Estimated by a model fitted to DFT

## alpha-Al2O3 (R-3c), Fe_Al-Sb_Al complex
surrogate HSE06 results
remark: shallow levels aren't counted
transition level above valence band (+3/+2): 0.23 eV

## zinc-blende GaAs, Ta on Ga's site next to a vacancy of As
surrogate HSE06 results
remark: shallow levels aren't counted
transition level above valence band (+1/0): 0.78 eV

## baddeleyite-type HfO2, 1NN complex of Ta at a site normally held by Hf with B at a site normally held by Hf
surrogate HSE06 results
remark: shallow levels aren't counted
location of ε(0/-1) above the valence band edge: 4.78 eV

## β-Ga2O3, Ba atom occupying a Ga site next to N on the O site
surrogate HSE06 results
remark: shallow levels aren't counted
transition level above valence band (+3/+2): 1.34 eV